Estimated by a model fitted to DFT

Calculations on P-3m1 SrZn2As2(10-11) on I-42d AgGaSe2(110) with ML-estimated r²SCAN+rVV10 yield an interface separation energy of 0.48 J/m2.

Calculations on P213 PtAl(100) on F-43m GaAs(100) with ML-estimated r²SCAN+rVV10 (remark: this method failed a lab check: work of separation) yield an interface separation energy of 1.61 J/m2.

Calculations on Fd-3m LuIr2(111) on P6322 Ni3N(0001) with ML-estimated r²SCAN+rVV10 yield an interface separation energy of 4.58 J/m2.

With ML-estimated r²SCAN+rVV10, we obtain for a FePt (001)/CdGeAs₂ (110) stack (remark: this method failed a lab check: work of separation) an interface separation energy of 2.88 J/m2.

With ML-estimated r²SCAN+rVV10, we obtain for a Cr₃C₂ (001)/Ca₃WO₆ (010) stack (remark: this method failed a lab check: work of separation) an interface separation energy of 2.27 J/m2.

Calculations on a BaMoO₄ (001)/RbF (100) stack with ML-estimated r²SCAN+rVV10 yield an interface separation energy of 0.53 J/m2.

With ML-estimated r²SCAN+rVV10, we obtain for a CuTe (001)/ScCl₃ (0001) stack (remark: this method failed a lab check: work of separation) an interface separation energy of 0.2 J/m2.

With ML-estimated r²SCAN+rVV10, we obtain for Pm-3m VRh3(111) on P-3m1 SrZn2P2(0001) (remark: this method failed a lab check: work of separation) an interface separation energy of 2.41 J/m2.